Y8Zn2Sc (space group C2/m) by ML-DFT (r2SCAN) -> reflectivity at 550 nm 54.2 %
intermetallic La2PtAl3 (space group P63/mmc) by ML-DFT (r2SCAN) -> reflectivity at 550 nm 59.0 %
intermetallic VMoMn6 (space group P-6m2) by ML-DFT (r2SCAN) -> reflectivity at 550 nm 54.5 %
intermetallic Ga2Ni7Pd10Pb2 (space group P-31m) by ML-DFT (r2SCAN) -> reflectivity at 550 nm 59.7 %
thorium nickel carbide Th3Ni2C3 (space group P2/m) by ML-DFT (r2SCAN) -> reflectivity at 550 nm 47.6 %
strontium magnesium scandium germanide Sr2MgSc4Ge3 (space group R3m) by ML-DFT (r2SCAN) -> reflectivity at 550 nm 43.9 %
Sr2Mn5Ag3Te12Pt2 (space group Pm) by ML-DFT (r2SCAN) -> reflectivity at 550 nm 35.2 %
aluminum nitride Al2N (space group P63/mmc) by ML-DFT (r2SCAN) -> reflectivity at 550 nm 49.9 %
strontium copper gallium antimonide Sr2CuGaSb2 (space group P-6m2) by ML-r2SCAN+rVV10 -> reflectivity at 550 nm 49.2 %
BaInTe (space group Cmcm) by ML-r2SCAN+rVV10 -> reflectivity at 550 nm 30.3 %
NiRhNb (space group P-62m) by ML-DFT (r2SCAN) -> reflectivity at 550 nm 57.1 %
Y2Pd5Au5 (space group Pmmm) by ML-DFT (r2SCAN) -> reflectivity at 550 nm 58.1 %
intermetallic WNi9Sn2 (space group P4/mmm) by ML-DFT (r2SCAN) -> reflectivity at 550 nm 61.1 %
intermetallic Pd4Al (space group I4/m) by ML-DFT (r2SCAN) -> reflectivity at 550 nm 61.3 %
Ti22Nb2Ni3Pt15 (space group P-1) by ML-DFT (r2SCAN) -> reflectivity at 550 nm 55.3 %
intermetallic BaCa2SrRh (space group P4/mmm) by ML-DFT (r2SCAN) -> reflectivity at 550 nm 48.5 %